README: all listed values are machine-learned estimates of what the stated method would give and should not be cited as calculations or measurements. Some random noise has been added.

The entry for Bi on the Si sublattice in the interfacial region of amorphous Y2Zr2O7/Si3Ge(001) (remark: an idealized interface; a learned potential made the glass) records the ML-predicted r2SCAN best-site segregation energy (interface minus semiconductor interior) as -0.7 eV.
The ML-predicted HSE06 number for the binding energy (drop in energy from two distant neutral defects to one neutral pair) of an extra C atom between lattice sites and Li occupying one Ge site side by side in SiGe is 3.8 eV.
In the case of Ge containing a single B interstitial attached to the vacancy-dopant cluster SeV (remark: all defects neutral), the binding energy of the added interstitial from ML-predicted HSE06 is 4.16 eV.
When Pt(001) bonded to ZrSiO4(100) (zircon structure) with C at 8.2 atoms per nm² in between (remark: not checked against measurements) is treated with ML-predicted r2SCAN, the relaxed separation work (lower of the values for leaving the impurity on the film or on the substrate) is 0.4 J/m2.
Note on the Ni_i defect and one N atom in an interstitial position side by side in bixbyite Sc2O3 (remark: all defects neutral): binding energy with ML-predicted HSE06 is about 4.70 eV.
Note on Mo at an interstitial site at the boundary between Si(001) and a film of amorphous Al2Hf2O7 (remark: an idealized interface; a learned potential made the glass): bulk-to-interface transfer energy (dopant energy at the best interface site minus that in the semiconductor) with ML-predicted r2SCAN is about 0.01 eV.
Using ML-predicted HSE06, we find that the pairwise binding energy for Mg occupying one Zr site in the first coordination shell of a single W interstitial in ZrO2 (remark: all defects neutral) is about 5.96 eV.
